Machine-learning estimates, not calculations

Q: What does ML-estimated HSE06 give for a pair made of a Nb-on-Si substitution and an Al-on-Si substitution (Nb_Si–Al_Si) in quartz (silica) in P3_221, trigonal?
A: The binding energy (positive if they attract) (Al_Si(-1) + Nb_Si(-1) → Al_Si–Nb_Si(-2)) is -0.83 eV.

Task: estimate the surrogate HSE06 result for As on Si's site next to Sn on C's site in 4H-SiC in P63mc.
Answer: binding energy (positive if they attract) (As_Si(+1) + Sn_C(0) → As_Si–Sn_C(+1)) 0.19 eV

Task: estimate the ML-HSE06 result for interstitial Be next to interstitial C in beta-Si3N4 in P63/m (remark: shallow levels aren't counted).
Answer: transition level above valence band (+1/0) 2.5 eV

Task: estimate the ML-estimated HSE06 result for a pair made of the Na interstitial and a C interstitial (Na_i–C_i) in cubic carbon in Fd-3m, cubic.
Answer: binding energy (positive if they attract) (C_i(-2) + Na_i(+1) → C_i–Na_i(-1)) 4.98 eV